Estimated by a model fitted to DFT

With ML-HSE06, we obtain for interstitial K next to interstitial O in ferroelectric orthorhombic HfO2 a stabilization energy of the pair in K_i(+1) + O_i(+1) → K_i–O_i(+2) of 0.04 eV.
With ML-estimated HSE06, we obtain for a single Pt atom replacing Si directly beside the O interstitial in 4H-SiC (remark: shallow levels aren't counted) a transition level for -1/-2 relative to the VBM of 2.5 eV.